ML estimates for materials that may not exist (not calculations).

[ML-DFT (r2SCAN)] In3Ga12Sb [P4/mmm]: unscreened free-carrier plasma energy ħω_p = 8.4 eV
[ML-r2SCAN+rVV10] film of B2 PrCd (110) on trigonal hafnium ditelluride (0001): junction contact potential = -1.5 eV
[ML-DFT (r2SCAN)] La5In3O12 [I212121]: polaron binding energy for holes = 279 meV
[ML-DFT (r2SCAN)] a-Cu54Fe46 (remark: a learned potential made the glass): mean coordination number (MCN) = 12